Neural-network predictions for real and hypothetical materials

Calculations on amorphous Si52Hf43B5 oxide with ML-r2SCAN+rVV10 (remark: a learned potential made the glass) yield a formation energy per atom (E$_{form}$) of -3.22 eV/atom.